Read every value below as a machine-learned estimate of what the stated method would give, not as a calculation or measurement. Some random noise has been added.

For reference, the estimated r2SCAN solute segregation energy (energy with the dopant at its preferred interface site less that with it in the semiconductor) for B at a site normally held by Si sitting between the CaGe (CrB type) film and the Si(001) surface (remark: an idealized interface) is about -0.3 eV.
Going by estimated r2SCAN, the segregation energy for the F_i defect at the plane of contact between amorphous SiO2 and Ge(001) (remark: an idealized interface; a learned potential made the glass) should be -2.05 eV.
If estimated HSE06 is used for the first-neighbour pair formed by an extra S atom between lattice sites and H on the O sublattice in ZnO (P63mc), the resulting defect binding energy (pair and separate parts all uncharged, positive means bound) is 2.9 eV.
Based on estimated HSE06, the defect-defect binding energy for H at an interstitial site immediately neighbouring a single Zr interstitial in rhombohedral LaAlO3 (remark: all defects neutral) is estimated at 2.0 eV.
Note that the estimated r2SCAN+rVV10 work of adhesion (energy per area to part the interface into relaxed surfaces, leaving the impurity where the energy is lower) for the Mg(0001)/rock salt-type TiN(001) stack with a sheet density of 8.1e14 S atoms per cm² between the layers (remark: this method has passed no lab check, and failed one on pairs that react) is about 0.8 J/m2.
Result for the Be_Ge substitutional defect located at the Ge(001)/La5Si3 boundary (remark: an idealized interface), estimated r2SCAN level, interfacial dopant segregation energy: -1.1 eV.
With the estimated r2SCAN functional, the relaxed film-substrate work of separation for Ta(110)/tetragonal zirconia-type ZrO2(001) with 0.60 ML of S between film and substrate (remark: not checked against measurements) works out to 0.02 J/m².
The short answer is that the estimated HSE06 binding energy (separated minus paired, all defects neutral) for the 1NN complex of an interstitial C atom with Fe on the Cd sublattice in zinc-blende CdTe is 3.5 eV.
For a system consisting of one Co atom in place of a host Si atom directly beside substitutional Cu on the Si site in SiGe, ordered as zinc blende (the real alloy is random), the estimated HSE06 pair stabilization energy (energy saved by combining two neutral defects into a neutral complex) is 0.4 eV.
Going by estimated r2SCAN+rVV10, the separation energy per unit area (after relaxation, impurity kept on the side that minimizes the energy) for Ag(111) on RuO2(110) (rutile structure) with 8.5e14 O atoms per square centimetre between them (remark: this method has passed no lab check, and failed one on pairs that react) should be 1.62 J/m2.
The entry for Mo(110) deposited over O impurities at 1.3e15 cm⁻² on tetragonal zirconia-type HfO2(101) (remark: this method failed a lab check: a work of adhesion's change between two substrates) records the estimated r2SCAN+rVV10 relaxed work of adhesion as 0.4 J/m2.
Modelling the first-neighbour pair formed by the V_N defect and Ti substituting for Si in Si2N2O (Cmc21) with estimated HSE06, one finds that the defect binding energy (pair and separate parts all uncharged, positive means bound) is 1.8 eV.
Estimated r2SCAN predicts the work of separation (relaxed separated slabs minus the joined interface, per unit area, with the impurity on its preferred side) for the interface between Ru(0001) and Nb2O5(111) (B-type pentoxide structure) containing O at a dose of 4.0e14 cm^-2 (remark: not checked against measurements) to be 0.5 J/m2.
In estimated r2SCAN, the relaxed work of separation (cost per unit area of detaching the film, with the impurity on the more favourable face) associated with Cd(0001) on CaO(110) (rock salt structure) with C at an areal density of 8.8 nm^-2 trapped beneath the film (remark: not checked against measurements) is about 0.3 J/m2.
The cumulative binding energy for a vacancy decorated with three B and one Ga on adjacent substitutional sites in Ge (Fd-3m) (remark: all defects neutral), according to estimated HSE06, is about 0.7 eV.
The capture energy (drop in energy on adding one neutral interstitial to the neutral cluster) for Co at an interstitial site bound to a vacancy whose nearest neighbours include three Si in germanium, according to estimated HSE06, is 3.9 eV.
